1. Tc impurity in Cu at T = 450 K: ML-r2SCAN free energy of grain boundary segregation -0.30 eV
2. Br in Cu at 500 K: ML-r2SCAN free energy of grain boundary segregation -1.15 eV
3. Ca impurity in Ta at T = 550 K: ML-r2SCAN free energy of grain boundary segregation -1.18 eV
4. Sb impurity in Co at T = 900 K: ML-r2SCAN free energy of grain boundary segregation -0.66 eV
5. Mo impurity in Ni at T = 800 K: ML-r2SCAN free energy of grain boundary segregation -0.28 eV
6. La impurity in Ru at T = 700 K: ML-r2SCAN free energy of grain boundary segregation -1.60 eV
7. La impurity in Al at T = 850 K: ML-r2SCAN free energy of grain boundary segregation -1.79 eV
8. Pd in Ti at 550 K: ML-r2SCAN free energy of grain boundary segregation -0.33 eV
9. B impurity in Ni at T = 400 K: ML-r2SCAN free energy of grain boundary segregation -1.62 eV
10. Tl impurity in W at T = 500 K: ML-r2SCAN free energy of grain boundary segregation -1.90 eV
11. Tl impurity in Co at T = 800 K: ML-r2SCAN free energy of grain boundary segregation -0.91 eV
12. Re impurity in Pt at T = 750 K: ML-r2SCAN free energy of grain boundary segregation 0.00 eV
13. N impurity in Rh at T = 800 K: ML-r2SCAN free energy of grain boundary segregation -0.86 eV
14. Ni impurity in Ti at T = 700 K: ML-r2SCAN free energy of grain boundary segregation -0.63 eV
15. C in Mo at 450 K: ML-r2SCAN free energy of grain boundary segregation -2.28 eV
16. Hg impurity in Au at T = 800 K: ML-r2SCAN free energy of grain boundary segregation -0.25 eV
17. Pd solute in hcp Co at 400 K: ML-r2SCAN free energy of grain boundary segregation -0.27 eV
18. In impurity in Co at T = 850 K: ML-r2SCAN free energy of grain boundary segregation -0.67 eV
19. C impurity in Rh at T = 400 K: ML-r2SCAN free energy of grain boundary segregation -0.79 eV
20. Os impurity in Ni at T = 550 K: ML-r2SCAN free energy of grain boundary segregation -0.15 eV
21. Sn impurity in Cu at T = 800 K: ML-r2SCAN free energy of grain boundary segregation -0.60 eV
22. I impurity in Ru at T = 500 K: ML-r2SCAN free energy of grain boundary segregation -1.46 eV
23. Sb impurity in Ta at T = 600 K: ML-r2SCAN free energy of grain boundary segregation -0.72 eV
24. Mg impurity in Cu at T = 900 K: ML-r2SCAN free energy of grain boundary segregation -0.44 eV